{"formula": "K2Cs3TlO4", "sg": "Pnnm, #58", "xc": "ML-r2SCAN with spin–orbit coupling", "SOC-corrected r2SCAN band gap [eV]": 2.08}
{"formula": "Ba2Ni(OH)6", "sg": "R-3", "xc": "ML-r2SCAN with spin–orbit coupling", "SOC-corrected r2SCAN band gap [eV]": 3.54}
{"formula": "Ge3H9Ni3ZrO14P3", "sg": "Cc", "xc": "ML-r2SCAN with spin–orbit coupling", "SOC-corrected r2SCAN band gap [eV]": 3.14}
{"formula": "SrO2", "sg": "R-3m, #166", "xc": "ML-r2SCAN with spin–orbit coupling", "SOC-corrected r2SCAN band gap [eV]": 3.29}
{"formula": "FrCaTiH4", "sg": "P21/m, #11", "xc": "ML-r2SCAN with spin–orbit coupling", "SOC-corrected r2SCAN band gap [eV]": 0.78}
{"formula": "Ag2HgBr4", "sg": "P21/c", "xc": "ML-r2SCAN with spin–orbit coupling", "SOC-corrected r2SCAN band gap [eV]": 1.39}
{"formula": "KLiTiTe3", "sg": "C2/m, #12", "xc": "ML-r2SCAN with spin–orbit coupling", "SOC-corrected r2SCAN band gap [eV]": 0.43}
{"formula": "Se7H11O15S2Y3", "sg": "P-1", "xc": "ML-r2SCAN with spin–orbit coupling", "SOC-corrected r2SCAN band gap [eV]": 3.40}
{"formula": "Mg5Ta4O15", "sg": "P1, #1", "xc": "ML-r2SCAN with spin–orbit coupling", "SOC-corrected r2SCAN band gap [eV]": 4.08}
{"formula": "PtTe2Cl6", "sg": "P-1, #2", "xc": "ML-r2SCAN with spin–orbit coupling", "SOC-corrected r2SCAN band gap [eV]": 1.77}
{"formula": "K2SnF11", "sg": "Ibam, #72", "xc": "ML-r2SCAN with spin–orbit coupling", "SOC-corrected r2SCAN band gap [eV]": 2.15}
{"formula": "Cs2PbBr3F", "sg": "Immm, #71", "xc": "ML-r2SCAN with spin–orbit coupling", "SOC-corrected r2SCAN band gap [eV]": 2.02}
{"formula": "K2TiOSeS", "sg": "C2/m, #12", "xc": "ML-r2SCAN with spin–orbit coupling", "SOC-corrected r2SCAN band gap [eV]": 2.16}
{"formula": "RbP2AsO8", "sg": "Pnma, #62", "xc": "ML-r2SCAN with spin–orbit coupling", "SOC-corrected r2SCAN band gap [eV]": 4.34}
{"formula": "RbLi2PO4", "sg": "I-42m, #121", "xc": "ML-r2SCAN with spin–orbit coupling", "SOC-corrected r2SCAN band gap [eV]": 6.01}
{"formula": "Sr3PF3", "sg": "Pm-3m, #221", "xc": "ML-r2SCAN with spin–orbit coupling", "SOC-corrected r2SCAN band gap [eV]": 1.97}
{"formula": "C12H9ClO", "sg": "Cc, #9", "xc": "ML-r2SCAN with spin–orbit coupling", "SOC-corrected r2SCAN band gap [eV]": 2.92}
{"formula": "Fe2SeF4", "sg": "P2", "xc": "ML-r2SCAN with spin–orbit coupling", "SOC-corrected r2SCAN band gap [eV]": 0.73}
{"formula": "Rb12Sn3At2I4Br6Cl6", "sg": "C2/m, #12", "xc": "ML-r2SCAN with spin–orbit coupling", "SOC-corrected r2SCAN band gap [eV]": 2.39}
{"formula": "Au2Ag2Zr3S8", "sg": "C2/m, #12", "xc": "ML-r2SCAN with spin–orbit coupling", "SOC-corrected r2SCAN band gap [eV]": 0.97}
{"formula": "Cs2BaBr4", "sg": "P21/c, #14", "xc": "ML-r2SCAN with spin–orbit coupling", "SOC-corrected r2SCAN band gap [eV]": 4.89}
{"formula": "P12H9BrO", "sg": "Cc, #9", "xc": "ML-r2SCAN with spin–orbit coupling", "SOC-corrected r2SCAN band gap [eV]": 2.59}
{"formula": "C6H18N2S10I2V2", "sg": "P21/c", "xc": "ML-r2SCAN with spin–orbit coupling", "SOC-corrected r2SCAN band gap [eV]": 1.65}
{"formula": "Rb2SrCaBr6", "sg": "Fm-3m", "xc": "ML-r2SCAN with spin–orbit coupling", "SOC-corrected r2SCAN band gap [eV]": 4.94}
{"formula": "Sr3Cl2F4", "sg": "P4/nmm, #129", "xc": "ML-r2SCAN with spin–orbit coupling", "SOC-corrected r2SCAN band gap [eV]": 6.55}
{"formula": "Th2H2TeS2", "sg": "R-3m, #166", "xc": "ML-r2SCAN with spin–orbit coupling", "SOC-corrected r2SCAN band gap [eV]": 2.47}
{"formula": "C16H10AgClN2O4", "sg": "Pc, #7", "xc": "ML-r2SCAN with spin–orbit coupling", "SOC-corrected r2SCAN band gap [eV]": 2.04}
{"formula": "Ca(O2)2", "sg": "P2/m, #10", "xc": "ML-r2SCAN with spin–orbit coupling", "SOC-corrected r2SCAN band gap [eV]": 0.69}
{"formula": "TaS2BrCl", "sg": "P-1, #2", "xc": "ML-r2SCAN with spin–orbit coupling", "SOC-corrected r2SCAN band gap [eV]": 1.74}
{"formula": "C24H28I2N4Pd", "sg": "P-1, #2", "xc": "ML-r2SCAN with spin–orbit coupling", "SOC-corrected r2SCAN band gap [eV]": 2.46}
{"formula": "K2SrTiSe3S", "sg": "R3m, #160", "xc": "ML-r2SCAN with spin–orbit coupling", "SOC-corrected r2SCAN band gap [eV]": 1.88}
{"formula": "K2Li2Zr3Te2Se8", "sg": "P21/c, #14", "xc": "ML-r2SCAN with spin–orbit coupling", "SOC-corrected r2SCAN band gap [eV]": 0.75}